Learned estimates of DFT results

Mo2NbCa2CN4 (space group P4/mmm) by ML-DFT (r2SCAN) → resistivity ρ at 300 K 43 μΩ cm
CuSbSe2 (copper antimony diselenide) (space group Cm) by ML-DFT (r2SCAN) → resistivity ρ at 300 K 92 μΩ cm
Ga3Cu (space group Immm) by ML-DFT (r2SCAN) → resistivity ρ at 300 K 12 μΩ cm
SbRu (space group Pm-3m) by ML-DFT (r2SCAN) → resistivity ρ at 300 K 24 μΩ cm